# Properties predicted by machine learning for materials that may not exist

crystal; space group; system; method; formation enthalpy [eV]
Al2ZnSrS5; #21; neutral Al vacancy, Al-rich chemical potentials; ML-r2SCAN; 5.52
Nb4KO8; #87; neutral O vacancy, O-rich chemical potentials; ML-r2SCAN; 5.56
LaOS; #64; neutral S vacancy, S-rich chemical potentials; ML-r2SCAN; 0.71
Li2InBSe4; I-4; neutral B vacancy, B-rich; ML-r2SCAN; 2.81